ML-r²SCAN+rVV10 gives melt-quenched amorphous SiO2-HfO2 (32 mol% HfO2, balance SiO2) (remark: a learned potential made the glass) a formation energy of -3.16 eV/atom.

ML-r²SCAN+rVV10 gives InSn3Sb (indium tin antimonide) (space group No. 44) a predicted band gap of 0.00 eV.

ML-r²SCAN predicts that the Mn-Cu-Ni-Pt compound Mn4Cu9Ni2Pt9 (space group No. 131) has a plasma frequency of 4.16 eV.

ML-r²SCAN predicts that the (11-21) face of Zn5Ru19P12 (zinc ruthenium phosphide) (space group No. 189) has an adsorption energy of N by r2SCAN of -0.57 eV.

ML-r²SCAN predicts that HfSiO4 covered by crystalline Au3W, with 2 interfacial O atoms per nm² (remark: a learned potential made the glass; this method failed a lab check) has an effective work function of 5.31 eV.

ML-r²SCAN predicts that the (111) surface of HoFe6Ge6 (space group Cmcm) has an adsorption energy of HCOO by r2SCAN of -2.51 eV.

ML-r²SCAN gives the Ba-Ca-La-Co compound BaCa2LaCo (space group No. 123) a predicted band gap of 0.00 eV.

ML-HSE06+SOC predicts that the In0.75Ga0.25As/Zn0.4375Cd0.5625S0.5Te0.5 heterojunction on InP(001) (remark: this method failed a lab check) has an electron barrier from the first layer into the second of 0.66 eV.